None of the values below was calculated or measured; each is a machine-learned estimate of what the named method would yield. Some random noise has been added.

Using estimated HSE06, we find that the binding energy (neutral pair relative to its separate neutral parts, positive if bound) for an interstitial S atom paired with interstitial H at nearest-neighbour distance in anatase TiO2 is 2.18 eV.
The estimated HSE06 binding energy (separated minus paired, all defects neutral) for one Zr atom in an interstitial position as a nearest neighbour of a single Pd atom replacing Sn in rutile SnO2 is about 4.16 eV.
For an extra Sc atom on the monolayer and a single Nb adatom in adjacent positions in the monolayer MoS2 lattice, estimated HSE06 gives the binding energy (energy released when two neutral defects form a neutral pair) as 2.4 eV.
Going by estimated HSE06, the neutral complex binding energy for a single H atom replacing F paired with a single Hf atom replacing Ca at nearest-neighbour distance in fluorite CaF2 should be 3.5 eV.
For B at a site normally held by Mg in the first coordination shell of a single Au interstitial in MgO (Fm-3m) (remark: all defects neutral), estimated HSE06 gives the defect-pair binding energy as 6.6 eV.
Estimated HSE06 pair stabilization energy (energy saved by combining two neutral defects into a neutral complex) for zinc-blende InP containing an extra Mo atom between lattice sites and interstitial Cl as nearest neighbours: about 1.44 eV.
Turning to the 1NN complex of an extra N atom between lattice sites with substitutional Se on the S site in bulk 2H-MoS2, the estimated HSE06 pair dissociation energy (energy needed to split the neutral pair into isolated neutral defects) amounts to about 0.52 eV.
